According to ML-r²SCAN, the (111) surface of Cu3SiTe4 (I-42m) has an E$_{vac}$ − E$_F$ of 5.1 eV.
At the ML-r²SCAN level, a (116)-oriented surface of tetragonal Li1 Se2 Zr1 (I4$_1$/amd, tetragonal) shows an E$_{vac}$ − E$_F$ of 3.7 eV.
At the ML-r²SCAN level, a (211)-oriented surface of tetragonal Cu2 Pt1 (I4/mcm, tetragonal) shows an E$_{vac}$ − E$_F$ of 4.9 eV.
At the ML-r²SCAN+rVV10 level, a (110)-oriented surface of tetragonal Ca1 La2 P2 (I4/mmm, tetragonal) shows an E$_{vac}$ − E$_F$ of 2.7 eV.
According to ML-r²SCAN, a (10$\bar{1}$0)-oriented surface of hexagonal Ag1 Cd2 Li6 (P$\bar{6}$2m, hexagonal) has an E$_{vac}$ − E$_F$ of 3.0 eV.
According to ML-r²SCAN, a (102)-oriented surface of orthorhombic C1 N4 Sc5 (Pmma, orthorhombic) has an E$_{vac}$ − E$_F$ of 3.4 eV.
At the ML-r²SCAN level, a (101)-oriented surface of monoclinic Ba1 C1 V1 (P2/c, monoclinic) shows an E$_{vac}$ − E$_F$ of 2.4 eV.
At the ML-r²SCAN level, a (111)-oriented surface of cubic V1 Zr1 (Pm$\bar{3}$m, cubic) shows an E$_{vac}$ − E$_F$ of 3.6 eV.
At the ML-r²SCAN level, the (101) surface of Ti2RuO (P4/nmm) shows an E$_{vac}$ − E$_F$ of 3.8 eV.
At the ML-r²SCAN level, a (10$\bar{2}$)-oriented surface of monoclinic Al6 Li3 Mo1 (P2$_1$/m, monoclinic) shows an E$_{vac}$ − E$_F$ of 3.6 eV.
At the ML-r²SCAN+rVV10 level, a (0001)-oriented surface of trigonal Br2 Cr2 Te1 (P$\bar{3}$m1, trigonal) shows an E$_{vac}$ − E$_F$ of 4.5 eV.
At the ML-r²SCAN+rVV10 level, a (331)-oriented surface of cubic Al2 Li1 Ru1 (Fm$\bar{3}$m, cubic) shows an E$_{vac}$ − E$_F$ of 4.0 eV.